Machine-learning estimates, not calculations

When NaH(100) [Fm-3m] covered by ScB2(10-11) [P6/mmm] is calculated with ML-r2SCAN+rVV10 (remark: this method failed a lab check: work of separation), the work of separation is 0.8 J/m². When Nb(111) [Im-3m] covered by Cu(111) [Fm-3m] is calculated with ML-r2SCAN+rVV10, the work of separation is 3.3 J/m². We ran ML-r2SCAN+rVV10 on NbSe2(0001) [P63/mmc] covered by V3Sn(100) [Pm-3n] and found that its work of separation is 2 J/m². When SrAgP(10-10) [P63/mmc] covered by FePt(001) [P4/mmm] is calculated with ML-r2SCAN+rVV10 (remark: this method failed a lab check: work of separation), the work of separation is 2.3 J/m². We ran ML-r2SCAN+rVV10 on P63/mcm Zr5Al3C(10-10) on I41/a BaMoO4(001) (remark: this method failed a lab check: work of separation) and found that its work of separation is 1.1 J/m². We ran ML-r2SCAN+rVV10 on SrHBr(001) [P4/nmm] covered by CuAl2(211) [I4/mcm] (remark: this method failed a lab check: work of separation) and found that its work of separation is 0.3 J/m². When TiSi(110) [Pnma] covered by Co2Si(001) [Pnma] is calculated with ML-r2SCAN+rVV10, the work of separation is 4.3 J/m². When CuNbO3(110) [C2/m] covered by FeF2(110) [P42/mnm] is calculated with ML-r2SCAN+rVV10, the work of separation is 1.3 J/m². When ZnV2O6(001) [C2/m] covered by Te2O5(001) [P21] is calculated with ML-r2SCAN+rVV10, the work of separation is 0.8 J/m². We ran ML-r2SCAN+rVV10 on Fm-3m LaSe(100) on I-42d SiO2(001) (remark: this method failed a lab check: work of separation) and found that its work of separation is 1.8 J/m². We ran ML-r2SCAN+rVV10 on Pd(111) on top of O-terminated PtCoO2(0001) (remark: this method has passed no lab check, and failed one on pairs that react) and found that its work of separation is 2.9 J/m². We ran ML-r2SCAN+rVV10 on Pnma BaBr2(100) on Pm-3m Na3OCl(100) and found that its work of separation is 0.7 J/m². When NbN(100) [Fm-3m] covered by TmIn3(110) [Pm-3m] is calculated with ML-r2SCAN+rVV10, the work of separation is 1.7 J/m². When Mg(0001) on top of N-terminated tungsten carbide-type TaN(10−12) is calculated with ML-r2SCAN+rVV10 (remark: this method has passed no lab check, and failed one on pairs that react), the work of separation is 2.3 J/m². We ran ML-r2SCAN+rVV10 on Mg2Sn(111) [Fm-3m] covered by La(0001) [P63/mmc] (remark: this method failed a lab check: work of separation) and found that its work of separation is 1.6 J/m². We ran ML-r2SCAN+rVV10 on MgTe(11-20) [P63mc] covered by ZrO2(110) [Pca21] and found that its work of separation is 0.9 J/m². We ran ML-r2SCAN+rVV10 on TiO2(101) [P42/mnm] covered by In(001) [I4/mmm] (remark: this method failed a lab check: work of separation) and found that its work of separation is 0.6 J/m². When TiO2(100) [P42/mnm] covered by Ti2O(10-10) [P-3m1] is calculated with ML-r2SCAN+rVV10 (remark: this method failed a lab check: work of separation), the work of separation is 4.5 J/m². We ran ML-r2SCAN+rVV10 on MgTe2(110) [Pa-3] covered by Bi2Ru2O7(110) [Fd-3m] (remark: this method failed a lab check: work of separation) and found that its work of separation is 1.4 J/m². When AgLaOS(102) [P4/nmm] covered by BaZrN2(001) [P4/nmm] is calculated with ML-r2SCAN+rVV10, the work of separation is 1 J/m². We ran ML-r2SCAN+rVV10 on WO3(001) [P4/nmm] covered by Pd7Se2(10-1) [P21/c] (remark: this method failed a lab check: work of separation) and found that its work of separation is 0.7 J/m². We ran ML-r2SCAN+rVV10 on Pm-3m ScRh3(110) on P21/c MoO2(10-1) and found that its work of separation is 2.4 J/m². When Cmcm CrB(010) on Pnma ZrPtGe(001) is calculated with ML-r2SCAN+rVV10, the work of separation is 4.4 J/m². When Au(111) on top of Ti2N(110) is calculated with ML-r2SCAN+rVV10 (remark: this method has passed no lab check, and failed one on pairs that react), the work of separation is 3.3 J/m². When Ti3B4(001) [Immm] covered by YIr2(110) [Fd-3m] is calculated with ML-r2SCAN+rVV10, the work of separation is 4.3 J/m². We ran ML-r2SCAN+rVV10 on FeNi3(111) [Pm-3m] covered by CuAl2(110) [I4/mcm] and found that its work of separation is 4.1 J/m². When Rb2PtCl6(110) [Fm-3m] covered by NiS(02-21) [R3m] is calculated with ML-r2SCAN+rVV10 (remark: this method failed a lab check: work of separation), the work of separation is 0.3 J/m². When Ni2In3(10-10) [P-3m1] covered by Bi(0001) [R-3m] is calculated with ML-r2SCAN+rVV10, the work of separation is 1.1 J/m². We ran ML-r2SCAN+rVV10 on CsF(110) [Fm-3m] covered by Co2Al9(001) [P21/c] (remark: this method failed a lab check: work of separation) and found that its work of separation is 0.8 J/m². We ran ML-r2SCAN+rVV10 on K2MgH4(001) [I4/mmm] covered by ThTe(111) [Pm-3m] (remark: this method failed a lab check: work of separation) and found that its work of separation is 0.5 J/m². We ran ML-r2SCAN+rVV10 on Pr(0001) [P63/mmc] covered by YbSi2(10-11) [P6/mmm] and found that its work of separation is 2.1 J/m². When Fe2B(211) [I4/mcm] covered by K(100) [Im-3m] is calculated with ML-r2SCAN+rVV10, the work of separation is 1.1 J/m².